Estimates, from a fitted model

For each compound: ML-estimated energy of formation [eV/atom]; ML-estimated thermal conductivity [W/(m K)]; ML-estimated bulk modulus [GPa]; ML-estimated Debye temperature [K]
Cs2NaSeCl6: -1.54, 0.52, 17.0, 172
osmium antimonide OsSb: 0.07, 15, 164, 252
gold platinum fluoride AuPt2F7 (P2_1/c, monoclinic): -1.20, 1.7, 41.5, 189
hafnium silicide Hf6Si5: -0.89, 18, 157, 378
terbium silver sulfide TbAgS2: -1.53, 1.0, 64, 235
Al6HfMgNi3O15: -2.95, 4.8, 211, 708
Cd2Ni intermetallic: -0.06, 72, 84, 235
N0.33P1.67: -0.01, 15, 33.7, 347